Machine-learning estimates, not calculations

Crystal & System & Theory & Remark & Transition level for -1/-3 relative to the VBM [eV] \\
\hline
monoclinic HfO2 & nearest-neighbour configuration of the O_i defect and Na on the Hf sublattice & ML-HSE06 & shallow levels aren't counted & 2.03 \\